Estimates, from a fitted model

Columns: ML-estimated coefficient of thermal conductivity [W/(m K)]; ML-estimated Debye characteristic temperature [K]
BaHgBiS3F 0.52 192
Eu3AsBi2 1.5 159
cadmium zinc telluride Cd0.72Zn0.28Te 2.6 175
In2FeSe3S 1.7 196
cerium iron silicide CeFe4Si12 7.5 657
HgSbS3 (C2/m, monoclinic) 0.77 170
PbHoBiO4 (Pnma) 1.2 243
Nb2Te2O9 1.8 340
CoIr2S4 8 324
KYbTi2O6 3.3 533
silver chromium telluride AgCrTe2 0.64 143
ytterbium nickel nitride YbNiN 12 329
Ba(HS)2 2.3 203
Ni5Bi2 15 243
cesium niobium aluminum oxide CsNbAl2O6 1.9 427
cesium rubidium iodide CsRb2I3 0.9 111
ZrTeS 3.4 218
Mg2Mn3Co12Ge10 14 418
P4Rh3F (P-1, triclinic) 7.1 448
Zr2Be3Cu6Sn3Se16 1.2 239
K2BaPm6SnO13 1.3 378
Gd2S7Sn2 1.0 286
RuS1.8O0.2 12 523
Cr5B2As 13 606